β-Ga2O3 (100) with a Nb3Ga overlayer was studied in ML-r2SCAN meta-GGA, where its energy per unit interface area equals 0.40 J m-2. HfSn on AlGaN2(0001) was studied in ML-r2SCAN with HSE06 band edges (remark: this method failed a lab check), where its E_c − E_F at the interface equals 1.31 eV. Within ML-r2SCAN meta-GGA, a (010)-oriented columbite-type cadmium metaniobate surface is found to have a surface energy γ of 0.95 J m-2. Within ML-r2SCAN meta-GGA, TmZr2Pd9 intermetallic (space group P4/mmm) (remark: 4f levels left out) is found to have a predicted electronic band gap of 0.00 eV. Within ML-r2SCAN meta-GGA, a (100) slab of Fe2Pt3CuNi6 intermetallic (space group Pmm2) is found to have a surface energy γ of 2.04 J m-2. Within ML-r2SCAN+rVV10, TaSi2 (0001) with a Fe (110) overlayer (remark: this method failed a lab check) is found to have a W_sep of 4.77 J m-2. B_Te in cadmium zinc telluride (CdZn3Te4) (space group P-43m) (in the growth regime where the defect forms most readily) was studied in ML-r2SCAN+rVV10 with HSE06 band edges (remark: further charges may be stable), where its formation energy with the Fermi level at midgap equals 2.78 eV. Within ML-r2SCAN meta-GGA, KSeO2F (potassium fluoroselenite) (space group P2_1/m) is found to have a predicted electronic band gap of 3.84 eV. MgScGaO4 (space group P21/m) was studied in ML-HSE06 hybrid DFT, where its predicted electronic band gap equals 5.12 eV. hexagonal La (0001) on tetragonal Ag4SiO4 (101) was studied in ML-r2SCAN+rVV10 with HSE06 band edges (remark: this method failed a lab check), where its E_c − E_F at the interface equals 0.27 eV. Within ML-r2SCAN+rVV10 with HSE06 band edges, P-3m1 Nd2O2Se(01-11) on P-4m2 AlInP2(001) [zincblende (100)] (remark: 4f levels left out) is found to have a valence-band offset (Nd2O2Se minus AlInP2) of -0.69 eV. a (010)-oriented CsYSiO4 surface (space group Pnma) was studied in ML-r2SCAN meta-GGA, where its ionisation energy equals 4.75 eV. Within ML-r2SCAN meta-GGA, CoSiO3 (space group P-31m) is found to have a r2SCAN-BTE orientationally averaged lattice thermal conductivity at 300 K in the isotopically pure limit of 16.0 W/(m K). Within ML-r2SCAN meta-GGA, NaZrS2 (space group R-3m) is found to have a modulus of elasticity in shear of 40.4 GPa. Within ML-r2SCAN meta-GGA, amorphous Fe61Ta33Si6 (remark: a learned potential made the glass; the modulus is about 15% above a fully relaxed glass's) is found to have an elastic modulus (E) of 157 GPa. Within ML-r2SCAN meta-GGA, PbMgCdO4 (space group P4122) (at 300 K) is found to have a phonon thermal conductivity of the isotopically pure crystal of 7.8 W/(m K). Within ML-r2SCAN meta-GGA, Re in the Ti matrix (T = 800 K) is found to have a ΔG_seg at grain boundaries of -0.44 eV. Hf3Tc2Au intermetallic (space group P4/mmm) was studied in ML-r2SCAN meta-GGA, where its modulus of elasticity in shear equals 75 GPa. Within ML-r2SCAN+rVV10, BL OsSe2 (remark: this method failed a lab check) is found to have a work of separation W_sep of 0.443 J m-2. Si0.42Y0.29B0.29Ox glass was studied in ML-r2SCAN+rVV10 (remark: a learned potential made the glass), where its mass density (ρ) equals 3.21 g/cc. Within ML-r2SCAN meta-GGA, CuCrMoS4 (space group Cm) (remark: without LO-TO splitting) is found to have a highest phonon wavenumber at q = 0 (without LO–TO splitting) of 427 cm^-1. Within ML-r2SCAN meta-GGA, diamond (110) with a Pd2As overlayer is found to have an energy per unit interface area of 4.45 J m-2. a (40-1)-oriented La3Mg8AlSn2Sb2 surface (space group C2/m) was studied in ML-r2SCAN+rVV10, where its surface energy γ equals 0.88 J m-2. orthorhombic AuSn4 (010) on orthorhombic Cu2ZnSiS4 (010) was studied in ML-r2SCAN+rVV10 with HSE06 band edges (remark: this method failed a lab check), where its E_c − E_F at the interface equals 1.38 eV.